Machine-learned estimates follow: all values approximate what the named method would give, and none is a calculation or measurement. Some random noise has been added.

Q: What is the surrogate HSE06 hybrid DFT pair binding energy (neutral pair from neutral constituents, > 0 is attractive) for a nearest-neighbor Ti$_\text{i}$–Ni$_\text{i}$ pair in diamond-cubic germanium (Fd$\bar{3}$m, #227)? A: 1.2 eV.
Modelling a complex of one vacancy and four S on adjoining lattice sites in diamond cubic silicon after capturing an extra ruthenium atom between lattice sites (remark: all defects neutral) with surrogate HSE06 hybrid DFT, one finds that the incremental interstitial binding energy is about 1.1 eV.
Evaluating the E_b (> 0 is attractive) for neutral pair from neutral constituents for the complex formed by P at a substitutional site and Sn at a substitutional site in diamond-cubic germanium (Fd-3m) with surrogate HSE06 hybrid DFT gives about 0.6 eV.
For the binding energy (positive if they attract) (between neutral defects) of the (La_Si–Ag_Si) defect complex in zinc-blende Si₀.₅Ge₀.₅ (F4̄3m, alloy in an ordered configuration), surrogate HSE06 hybrid DFT yields about 0.98 eV.
The surrogate HSE06 hybrid DFT data give the E_bind (energy cost of separating the pair) for neutral defects for a substitutional C atom next to a W interstitial defect in α-germanium as 1.60 eV.
As for Fe on Ge's site next to S on Si's site in zinc-blende SiGe (F-43m, an ordered alloy), the binding energy (positive if they attract) (between neutral defects) with surrogate HSE06 hybrid DFT comes out at 2.0 eV.
Estimated binding energy of the complex (> 0 is attractive) for neutral pair from neutral constituents for the (B_{Ge}–Nbᵢ) defect complex in α-Ge (surrogate HSE06 hybrid DFT): 1.7 eV.
The neutral-interstitial binding energy that surrogate HSE06 hybrid DFT assigns to the Al_i defect held at the vacancy-dopant cluster SnV in silicon is 4.81 eV.
For F on Si's site next to Y on Si's site in diamond cubic Si (Fd-3m), the surrogate HSE06 hybrid DFT E_bind (positive means attraction) for neutral defects is 3.9 eV.
For interstitial ruthenium bound to a vacancy with three Sb on neighbouring lattice sites in Ge (remark: all defects neutral), surrogate HSE06 hybrid DFT gives the interstitial trapping energy as 2.2 eV.
The surrogate HSE06 hybrid DFT number for the trapping energy (energy released when the neutral cluster binds one more neutral interstitial) of the defect in diamond cubic silicon (#227) made by adding one vanadium atom in an interstitial position to a vacancy whose nearest neighbours include three S is 1.6 eV.
Note that the surrogate HSE06 hybrid DFT binding energy Eb for neutral defects (energy released on pairing) for the vacancy-Sn pair (V_Ge–Sn_Ge) in zinc-blende Si0.5Ge0.5 (atomically ordered alloy) is 1.07 eV.
For a nearest-neighbor C_Si–Moᵢ pair in diamond cubic Si (Fd3̄m), we find the surrogate HSE06 hybrid DFT complex binding energy (neutral pair from neutral constituents, positive if bound) to be 0.3 eV.
Applied to the As_Si-V_Ge associate in zinc-blende SiGe (compositionally ordered alloy), surrogate HSE06 hybrid DFT gives the pair binding energy (neutral defects, positive = bound) as 1.77 eV.
Going by surrogate HSE06 hybrid DFT, the binding energy (positive if they attract) (between neutral defects) for the B_Si-S_Ge associate in zinc-blende Si0.5Ge0.5 (ordered alloy) should be about 1.3 eV.
The surrogate HSE06 hybrid DFT result for the pairing energy (positive if bound) for neutral pair from neutral constituents of the Cu<sub>Si</sub>-W<sub>Si</sub> associate in diamond cubic silicon is 0.9 eV.
